- BaSrC2N4 [P63/mmc]: ML-r2SCAN + spin-orbit coupling valence spin splitting coefficient α 0.0000 eV Å
- Na$_3$In$_3$Mo$_4$W$_2$O$_{24}$ [Pnma]: ML-r2SCAN + spin-orbit coupling valence spin splitting coefficient α 0.0000 eV Å
- RbCl4F [C2/m]: ML-r2SCAN + spin-orbit coupling valence spin splitting coefficient α 0.0000 eV Å
- C5H8N4OAs [P21/c]: ML-r2SCAN + spin-orbit coupling valence spin splitting coefficient α 0.0000 eV Å
- Rb$_4$FeCrO$_8$ [P2$_1$/m]: ML-r2SCAN + spin-orbit coupling valence spin splitting coefficient α 0.0000 eV Å
- La$_8$Tm$_{10}$In$_{12}$O$_{45}$ [Fd$\bar{3}$m]: ML-r2SCAN + spin-orbit coupling valence spin splitting coefficient α 0.0000 eV Å
- Cs$_2$ZnRu(GaN)$_6$ [Fm$\bar{3}$m]: ML-r2SCAN + spin-orbit coupling valence spin splitting coefficient α 0.0000 eV Å
- NaLaSbH [P4/nmm]: ML-r2SCAN + spin-orbit coupling valence spin splitting coefficient α 0.0000 eV Å
- Ba$_2$OTe [Cmcm]: ML-r2SCAN + spin-orbit coupling valence spin splitting coefficient α 0.0000 eV Å
- BaGeV2O8 [P-3]: ML-r2SCAN + spin-orbit coupling valence spin splitting coefficient α 0.0000 eV Å
- Li$_2$AlGe$_2$MoO$_6$ [P$\bar{1}$]: ML-r2SCAN + spin-orbit coupling valence spin splitting coefficient α 0.0000 eV Å
- C$_{16}$H$_{12}$N$_8$Ca [C2/c]: ML-r2SCAN + spin-orbit coupling valence spin splitting coefficient α 0.0000 eV Å